The numbers that follow are not calculations or measurements: all are machine-learned estimates of what the specified method would give. Some random noise has been added.

For the Rh(111)/MoN(10-11) (δ-MoN type) stack with 6.2e14 atoms/cm² of C between the layers (remark: not checked against measurements), the estimated r²SCAN relaxed adhesion energy (work per area to split the interface, minimized over which surface keeps the impurity) is about 2.9 J/m².
For the relaxed film-substrate work of separation for the interface between Cr(110) and TiB(210) (FeB type) containing C at 1/4 monolayer coverage (remark: not checked against measurements), the estimated r²SCAN value is about 4.5 J/m².
For a system consisting of Ca(111)/Al-terminated V2AlC(0001) (211 MAX type) with H impurities at 4.3e14 cm⁻² between film and substrate (remark: not checked against measurements), the estimated r²SCAN separation energy per unit area (after relaxation, impurity kept on the side that minimizes the energy) is 1.47 J/m².
As for Sn(100) on HfC(001) (rock salt type) with N at a dose of 3.7e14 cm^-2 where the two meet (remark: this method has passed no lab check, and failed one on pairs that react), the interfacial work of separation with estimated r2SCAN+rVV10 comes out at about 1.3 J/m².
Going by estimated r2SCAN+rVV10, the work of separation (relaxed separated slabs minus the joined interface, per unit area, with the impurity on its preferred side) for a film of Sn(100) on OsB2(210) (ruthenium diboride type) with 5.9e14 S atoms per square centimetre at the interface (remark: this method has passed no lab check, and failed one on pairs that react) should be about 1.04 J/m².
The estimated r2SCAN+rVV10 data give the separation energy per unit area (after relaxation, impurity kept on the side that minimizes the energy) for the AgMg(110)/GaN(10-10) (wurtzite type) interface after the addition of an amount of O equivalent to 1 ML (remark: this method failed its lab check) as about 0.6 J/m².
Here the relaxed separation work for a layer of NiAl(110) on a substrate of Ni2Si(210) (Co2Si type) with Mn at 1/2 monolayer coverage sandwiched between them (remark: not checked against measurements) is given by estimated r²SCAN as 3.0 J/m².
For a layer of Ba(110) on a substrate of TiN(110) (rock salt type) with 2.0e14 atoms/cm² of H sandwiched between them (remark: not checked against measurements), the relaxed work of separation (impurity left on the energetically preferred surface) at the estimated r²SCAN level of theory is 2.01 J/m².
For the relaxed work of separation (impurity left on the energetically preferred surface) for ScN(001) (rock salt type) coated with Ti(0001), with C at a dose of 8.9e14 cm^-2 at the boundary (remark: this method failed its lab check), the estimated r2SCAN+rVV10 value is 2.07 J/m².
For reference, the estimated r²SCAN film-substrate work of separation (including relaxation, with the impurity remaining on the surface where it is more stable) for Pt(111) bonded to ZrO2(001) (tetragonal zirconia structure) with a sheet density of 1.0e15 S atoms per cm² in between (remark: not checked against measurements) is 0.0 J/m².
The estimated r²SCAN prediction for the work of adhesion (energy per area to part the interface into relaxed surfaces, leaving the impurity where the energy is lower) of RhSi(001) (FeSi type) coated with Au(111), with 3.7 atoms of S per square nanometre at the boundary (remark: not checked against measurements) is 0.38 J/m².
